Estimated by a model fitted to DFT

A nearest-neighbor pair of C substituting for Si and substitutional B on the Si sublattice in β-Si3N4 was studied in surrogate HSE06 (remark: shallow levels aren't counted), where its energy of the +1/0 transition below the conduction band bottom equals 5.36 eV.
Within surrogate r2SCAN, Si migration by the interstitial mechanism in SnO [P4/nmm] (tetragonal, charge +4) is found to have a kinetic barrier to long-range diffusion of 1.39 eV.
An extra, interstitial Cr atom beside Ga replacing a Ge atom in Ge-I was studied in estimated HSE06 (remark: shallow levels aren't counted), where its +1/0 thermodynamic level (from VBM) equals 0.41 eV.
A complex of Be substituting for Hf and K at an interstitial site at nearest-neighbour separation in HfZrO4 [Pc] (an ordered alloy) was studied in surrogate HSE06, where its E_B (neutral) equals 5.46 eV.